Estimates from a network trained on simulations for possibly hypothetical materials:

We ran ML-DFT-r2SCAN on Ru3Ti on amorphous Al2O3 (remark: a learned potential made the glass; this method failed a lab check) and found that its effective gate work function φm,eff is 4.3 eV.